Approximate values from a learned model for materials that may not exist

Formula & Functional & Remark & VBM of the first layer relative to the second layer [eV] \\
\hline
LaAl0.75Sc0.25O3/SrGeO3 on KTaO3(001) & an ML model of a dielectric-dependent hybrid + spin-orbit coupling & this method failed a lab check & -0.09 \\
junction between Sr₀.₅Pb₀.₅Ti₀.₂₅Ge₀.₇₅O₃ and PbSnO₃ on a (001) Sr₀.₅Pb₀.₅SnO₃ substrate & an ML model of a dielectric-dependent hybrid + spin-orbit coupling & this method failed a lab check & 0.13 \\
BiY$_{0.25}$Al$_{0.75}$O$_{3}$/lead titanate, (001) orientation, at the in-plane lattice constant of LaScO$_{3}$ & an ML model of a dielectric-dependent hybrid + spin-orbit coupling & this method failed a lab check & -0.59 \\
KTaO3/Na0.5Ag0.5SbO3 on KTaO3(001) & an ML model of a dielectric-dependent hybrid + spin-orbit coupling & this method failed a lab check & -0.78 \\